# Machine-learning estimates for possibly hypothetical materials (not first-principles results)

AgCsSb2Cl8 (P-1) by ML-HSE06 -> predicted energy band gap 3.6 eV
Sn2NiCuCrO9 (P-1) by ML-HSE06 -> predicted energy band gap 1.7 eV
Mo13Li9O24 (C2/m) by ML-HSE06 -> predicted energy band gap 2.1 eV
InMo3AsS2 (Pm) by ML-HSE06 -> predicted energy band gap 0.0 eV
BeLi4F6 (Cc) by ML-HSE06 -> predicted energy band gap 10.1 eV
Bi4AuPt3Ba2 (P-4m2) by ML-HSE06 -> predicted energy band gap 0.0 eV
Zr2PdSe6 (C2/m) by ML-HSE06 -> predicted energy band gap 0.0 eV
TaTi2TlS6 (P-31m) by ML-HSE06 -> predicted energy band gap 0.0 eV
cadmium indate (Fd-3m) by ML-DD-RSH-CAM -> predicted energy band gap 3.7 eV
MgNa2SbBr (P4/nmm) by ML-HSE06 with spin-orbit coupling -> predicted energy band gap 1.5 eV
LuCeO3 (R-3c) by ML-HSE06 -> predicted energy band gap 3.9 eV
BeYLiN2 (P3m1) by ML-HSE06 -> predicted energy band gap 2.9 eV
NiCu2Zn3O8 (P6_3/mmc) by ML-HSE06 -> predicted energy band gap 0.0 eV
CuSm2BaO5 (P4/mbm) by ML-HSE06 (remark: 4f levels left out) -> predicted energy band gap 3.7 eV
RuTl5PuCl13 (C2) by ML-HSE06 -> predicted energy band gap 1.3 eV
K2PO2N (Cmcm) by ML-HSE06 -> predicted energy band gap 5.0 eV